Estimates, from a fitted model

For each compound: ML-estimated forbidden gap [electron-volts]; ML-estimated Young modulus [GPa]; ML-estimated atomic volume [Å³]; ML-estimated Debye temperature [K]
CuGaS1.27Se0.73: 2.13 90 19.8 312
AgCu$_{2}$Y$_{0.5}$Sb$_{0.5}$Se$_{4}$: 0.72 50 23 204
Sr$_{0.8}$Mn$_{0.2}$O: 3.09 134 15.9 396
La$_{2}$SCl$_{0.2}$F$_{3.8}$: 4.71 104 16.8 333
ReP$_{2}$H$_{18}$Br$_{4}$C$_{6}$: 2.62 12.4 12.8 193
Bi$_{0.46}$Se$_{2.7}$As$_{1.54}$S$_{0.3}$: 1.24 37.6 25 183
Ba$_{2}$MgS$_{3}$: 3.62 65 28 265
Nd$_{0.25}$Sm$_{0.75}$PO$_{4}$: 7.38 143 12.3 477
Au$_{0.2}$Mg$_{0.8}$Sb$_{2}$ [Pa$\bar{3}$]: 0.56 64 26 224
Li$_{18}$Sb$_{3}$PbS$_{15}$I$_{5}$: 2.16 28.0 23 225
MgAg$_{2}$SnS$_{4}$: 2.17 43.2 24 226
RbTa3Ir2O12 [P-3m1]: 1.65 147 13.9 309
Ca$_{0.4}$Ba$_{0.6}$H$_{2}$: 3.61 59 15.7 325
Cs$_{0.9}$Rb$_{0.1}$CdAsS$_{3}$: 2.60 27.9 29 172
Pb$_{0.87}$Sn$_{0.13}$Se$_{0.94}$Te$_{0.06}$ [Fm$\bar{3}$m]: 0.10 66 29 177
SnH5CIBr2N2: 2.10 14.0 18.6 154
CoTiAl2S6: 0.84 85 18.0 380
RbY$_{0.9}$La$_{0.1}$S$_{2}$: 3.91 70 27 287
In$_{0.99}$Ga$_{0.01}$P: 1.39 85 25 304
Sc(SmS$_{2}$)$_{3}$: 1.71 94 22 303
Sr$_{5}$V$_{3}$O$_{12}$I: 3.13 82 16.2 356
Li$_{2}$Pt(PO$_{3}$)$_{6}$: 3.47 70 12.4 424
CsCuSe2: 1.25 21.6 31 142
Mo0.99Re0.01Se2: 1.42 81 20 252